Hf3Sc2Ge2As2 in Pnma was studied in ML-r²SCAN, where its formation energy equals -1.06 eV/atom.
Within ML-r2SCAN+rVV10, tetragonal CoPt(001) deposited on cubic BeSe(100) (remark: this method failed a lab check) is found to have a work of separation of 1.92 J/m².